ML-r2SCAN gives cadmium in platinum at 850 K a ΔG_seg at grain boundaries of -0.18 eV.
ML-r²SCAN+rVV10 with HSE06 band edges gives a ZnSb(010) (Pbca)/In2O3(100) (Ia-3) stack a barrier height for holes going from ZnSb to In2O3 of 3.02 eV.
ML-r2SCAN gives InPtSi2 in P4/nmm an electrical resistivity at 300 K of 23.3 μΩ·cm.
ML-r2SCAN predicts that the a-SiO2/a-HfO2 heterostructure with a ternary oxide interlayer of 50 cation% Be and 50 cation% Lu at a cation sheet density of 3.6×10¹⁴ cm⁻² (remark: a learned potential made the glass; this method failed a lab check; the HfO2 is largely crystalline) has a threshold-voltage change (ΔVTH) of -0.130 V.
ML-HSE06 predicts that GaZrO4 in C2/m has a formation energy per atom of -2.45 eV per atom.
ML-r2SCAN gives Ti2Tb2O5Se2 in I4/mmm (300 K) a κL (isotopically pure) of 5.7 W/(m·K).
ML-r²SCAN+rVV10 gives bilayer TaLaSe4 (remark: this method failed a lab check) an ideal work of separation of 0.298 J m⁻².
ML-r²SCAN+rVV10 with HSE06 band edges gives Fm-3m BaSe(100) on P213 FeSi(110) a barrier height for holes going from BaSe to FeSi of -1.10 eV.
ML-r²SCAN+rVV10 predicts that the Sc(0001)–B-terminated aluminium diboride-type ScB2(11−21) interface (remark: this method failed a lab check) has a work of separation W_sep of 4.77 J m⁻².
ML-PBEsol predicts that Mg2TaInSiPt8 in P63/mmc has an electrical resistivity at 300 K of 34.0 μΩ·cm.
ML-HSE06 gives CsInTe2O6 in Pnma a predicted band-gap energy of 4.32 eV.
ML-r2SCAN predicts that the (0001) surface of Ru7C3 in P63mc has a γ_surf of 2.52 J m⁻².
ML-r2SCAN gives the (130) surface of Ta2NbO8 in C2 a γ_surf of 0.93 J m⁻².
ML-r²SCAN+rVV10 gives amorphous 50SiO2-48TeO2-2B2O3 (mol%) (remark: a learned potential made the glass) a mass density of 4.00 g/cc.
ML-r²SCAN+U and HSE06 predicts that Sn7ZrAs4O20 in Cmmm has a static relative permittivity of 20.7.
ML-r2SCAN gives the (010) surface of Au2V4C3 in C2/m a workfunction of 4.41 eV.
ML-r2SCAN gives Sr3Nb/ZrO2 (remark: a learned potential made the glass; this method failed a lab check) a metal gate effective work function of 3.54 eV.
ML-r²SCAN+rVV10 predicts that amorphous 36.8P2O5-52.9TiO2-10.3Al2O3 (mol%) (remark: a learned potential made the glass) has a mass density of 2.92 g/cc.
ML-r2SCAN predicts that the (101) surface of Y4CNS2 in P2/m has a workfunction of 2.55 eV.
ML-HSE06 predicts that an I-on-O substitution in BeZn3O4 in Pmn21 (remark: further charges may be stable) has an ε(+/0) − Ev of 3.46 eV.
ML-r²SCAN+U predicts that FeK3F6 in Pna21 (300 K) has a κL (isotopically pure) of 0.78 W/(m·K).
ML-r2SCAN predicts that ZrPt3 on ZnSe(001) has an interfacial energy per unit area (γ_int) of 1.16 J m⁻².
ML-HSE06 with spin–orbit coupling predicts that an AlxGa1−xN (x = 0.75)/InxAl1−xN (x = 0.0625) heterostructure on a (0001) GaN substrate (remark: this method failed a lab check) has a barrier height for electrons going from Al0.75Ga0.25N to In0.0625Al0.9375N of 0.06 eV.
ML-r²SCAN+rVV10 predicts that a Cu3Au(111) contact to 1L GaSe has a work of adhesion W_adh for rigid separation of 0.56 J m⁻².